ML estimates for materials that may not exist

Within ML-r2SCAN, Ca3La6InGa2Si4 (Immm) is found to have a predicted band gap of 0.00 eV.

Within ML-r2SCAN+U, tetragonal Y8Hf7ZrF48 (I4/mmm) is found to have a predicted band gap of 0.69 eV.

Within ML-r2SCAN+U, monoclinic PuPd2O5 (C2/c) is found to have a predicted band gap of 0.11 eV.

monoclinic La3Ga2Si4 (C2/m) was studied in ML-r2SCAN, where its predicted band gap equals 0.00 eV.

Within ML-r2SCAN, tetragonal Sc2ZrZn2 (P4/mbm) is found to have a predicted band gap of 0.00 eV.

Within ML-r2SCAN, tetragonal MgScIn6P4 (P4/m) is found to have a predicted band gap of 0.00 eV.

Within ML-r2SCAN+U, rhombohedral BiWO2 (R-3m) is found to have a predicted band gap of 0.00 eV.

monoclinic Ba2ZrVO6 (P21/c) was studied in ML-r2SCAN+U, where its predicted band gap equals 0.80 eV.

Within ML-r2SCAN, monoclinic InHfO2(AlO3) (Cc) is found to have a predicted band gap of 3.65 eV.

Within ML-r2SCAN, cubic Cu6PtCo (F-43m) is found to have a predicted band gap of 0.00 eV.

Within ML-r2SCAN+rVV10, monoclinic Sr3Al2P4 (C2/c) is found to have a predicted band gap of 1.59 eV.

Within ML-r2SCAN, rhombohedral BeZn2Co2C8 (R3m) is found to have a predicted band gap of 0.00 eV.